Estimates for ideal, clean interfaces

film of orthorhombic ScSi (111) on cubic Cu3Au (100) / ML-r2SCAN+rVV10 / work of separation: 3.01 J m-2
P21212 Pd7Se4(010) on Pnma NiGe(101) / ML-r2SCAN+rVV10 / work of separation: 2.42 J m-2
film of perovskite CaSnO3 (001) on cubic BP (110) / ML-r2SCAN+rVV10 / work of separation: 2.72 J m-2
film of rhombohedral Th3N4 (0001) on cubic ZnS (110) / ML-r2SCAN+rVV10 / work of separation: 0.62 J m-2
film of tetragonal Ti2N (110) on rhombohedral InSe (0001) / ML-r2SCAN+rVV10 (remark: this method failed a lab check: work of separation) / work of separation: 2.66 J m-2
film of cubic NiAl (110) on cubic LaTe (100) / ML-r2SCAN+rVV10 / work of separation: 1.47 J m-2
film of hexagonal ZrB2 (11-20) on rutile RuO2 (101) / ML-r2SCAN+rVV10 / work of separation: 3.91 J m-2
I4/mcm CoSn2(100) on 4H SiC(0001)B / ML-r2SCAN+rVV10 (remark: this method failed a lab check: work of separation) / work of separation: 2.45 J m-2